Estimated by a model fitted to DFT

| Crystal | System | Functional | Migration enthalpy [eV] |
|---|---|---|---|
| GeO2 | Be interstitial [+2], rutile | estimated r2SCAN | 0.64 |